ErAu on Ga₂AsSb(001) | ML-r²SCAN with HSE06 band edges (remark: this method failed a lab check; 4f levels left out) | barrier height Φ_Bn: -0.2 eV
ScPt on GaAs(110) | ML-r²SCAN with HSE06 band edges (remark: this method failed a lab check) | barrier height Φ_Bn: 0.5 eV
Pt₃Zn on BP(110) | ML-r²SCAN with HSE06 band edges (remark: this method failed a lab check) | barrier height Φ_Bn: 1.3 eV
W5Si3 on InGaP2(001) | ML-r²SCAN with HSE06 band edges (remark: this method failed a lab check) | barrier height Φ_Bn: 0.8 eV